Values estimated by a neural network for known or invented materials (not calculations):

Calculations on In4Sb3PSe12S4 [No. 82] with ML-r2SCAN yield a CBM effective mass of 0.72 m_e.
With ML-r2SCAN, we obtain for PmBaLiS3 [No. 63] a CBM effective mass of 0.52 m_e.
Calculations on NbBaO2N [No. 146] with ML-HSE06 with spin-orbit coupling where it matters, over all directions yield a CBM effective mass of 0.87 m_e.
With ML-r2SCAN, we obtain for BeAg2SiSe4 [No. 82] a CBM effective mass of 0.188 m_e.
Calculations on ScKAs2O7 [No. 62] with ML-r2SCAN yield a CBM effective mass of 0.59 m_e.
With ML-r2SCAN+U+rVV10, we obtain for CrCoF6 [No. 5] a CBM effective mass of 9.8 m_e.
Calculations on AgFrH2 [No. 227] with ML-r2SCAN yield a CBM effective mass of 0.46 m_e.
With ML-r2SCAN+rVV10, we obtain for C30H44Si2NiS2 [No. 2] a CBM effective mass of 11.8 m_e.